These calculated values have been blurred a little, so none is exact.

The approximate HSE06 value of the metastable double acceptor level (2−/−) below E_c for the hydrogen-nitrogen pair (H_i–N_O) in θ-aluminum oxide (C2/m) is about 2.0 eV.
System: the fluorine-fluorine pair (F_O–F_O) in alpha-quartz germania (P3_121); functional: approximate HSE06; metastable double acceptor level (2−/−) below E_c: 0.32 eV.
The metastable double donor level (+/2+) below E_c for Sr on Hf's site next to a vacancy of O in monoclinic HfO2 (P21/c) (remark: the host may rearrange around Sr_Hf–v_O(+2); a lower state of Sr_Hf–v_O(+2) may be missing), according to approximate HSE06, is about 4.63 eV.
For the sulfur-oxygen pair (S_N–O_N) in wurtzite aluminum nitride, the metastable double donor level (+/2+) below E_c at the approximate HSE06 level of theory is about 1.4 eV.
The approximate HSE06 value of the metastable donor level (0/+) below E_c for the fluorine-boron pair (F_N–B_Ga) in hexagonal gallium(III) nitride is about 1.00 eV.
For a fluorine-on-oxygen substitution (F_O) in hexagonal germania, we find the approximate HSE06 metastable acceptor level (−/0) below E_c to be 1.62 eV.
In the approximate HSE06 description of the vacancy-fluorine pair (V_O–F_O) in wurtzite beryllia (P6_3mc), the metastable double donor level (+/2+) below E_c is about 6.17 eV.
When F on O's site next to interstitial O in HfZrO4 (Pc, an ordered alloy) (remark: the host may rearrange around F_O–O_i(+1); the host may rearrange around F_O–O_i(0)) is treated with approximate HSE06, the metastable donor level (0/+) below E_c is about 3.20 eV.
The approximate HSE06 data give the metastable acceptor level (−/0) below E_c for the hydrogen interstitial (H_i) in CaF2 (calcium fluoride) (Fm-3m) as about 4.0 eV.
For the metastable double donor level (+/2+) below E_c of N on O's site next to Ta on Zr's site in monoclinic ZrO2 (P21/c), approximate HSE06 yields about 3.2 eV.
The metastable acceptor level (−/0) below E_c for the vacancy-tantalum pair (V_Sn–Ta_Sn) in rutile stannic oxide (remark: the host may rearrange around Ta_Sn–v_Sn(0); Ta_Sn–v_Sn can rearrange into a lower defect), according to approximate HSE06, is 0.7 eV.
Turning to N on O's site next to Y on Zr's site in HfZrO4 (Pc, an ordered alloy) (remark: the host may rearrange around N_O–Y_Zr(+4); N_O–Y_Zr(+4) may not be converged), the approximate HSE06 metastable transition level (4+/5+) below E_c amounts to 6.11 eV.
In approximate HSE06, the metastable triple acceptor level (3−/2−) below E_c associated with the vacancy-germanium pair (V_Al–Ge_Al) in sapphire (aluminum oxide) (remark: Ge_Al–v_Al can rearrange into a lower defect) is about 1.11 eV.
Q: What is the approximate HSE06 metastable triple acceptor level (3−/2−) below E_c for the yttrium-silicon pair (Y_Zr–Si_Zr) in monoclinic zirconium dioxide (P2_1/c) (remark: some electrons of Si_Zr–Y_Zr(-3) may be the host's own)? A: about 0.82 eV.
The metastable double donor level (+/2+) below E_c obtained with approximate HSE06 for the hydrogen-vacancy pair (H_i–V_O) in bixbyite scandia (remark: the atom fills the vacancy) is 4.77 eV.
Approximate HSE06 metastable acceptor level (−/0) below E_c for the zinc-magnesium pair (Zn_In–Mg_In) in bixbyite indium(III) oxide (Ia-3): 0.86 eV.
Going by approximate HSE06, the metastable donor level (0/+) below E_c for a vacancy of Se next to a vacancy of Se in zinc-blende ZnSe (F-43m) should be about 1.05 eV.
